Surrogate-model predictions

surrogate HSE06 predicts that a nearest-neighbor pair of In substituting for B and a Ge_B substitution in hexagonal BN has a binding energy when E_F lies at mid-gap of 0.02 eV.
ML-HSE06 gives a nearest-neighbor pair of a Na interstitial and a Sb_Sn substitution in rutile SnO2 [P42/mnm] a binding energy when E_F lies at the valence band's top of -0.36 eV.